Estimated by a model fitted to DFT

CsCl-type VTc(111)/B2 TlCl(110) interface / ML-estimated r2SCAN+rVV10 (remark: this method failed a lab check: work of separation) / work of separation 1.5 J/m²
rhombohedral MoB$_{2}$(10$\bar{1}$4)/C11b TaNi$_{2}$(112) interface / ML-estimated r2SCAN+rVV10 / work of separation 4.6 J/m²
tetragonal CoPt(100)/C49 ZrSi$_{2}$(010) interface / ML-estimated r2SCAN+rVV10 / work of separation 4.9 J/m²
full-Heusler Co$_{2}$MnAl(100)/hexagonal Ti(10$\bar{1}$0) interface / ML-estimated r2SCAN+rVV10 / work of separation 4.7 J/m²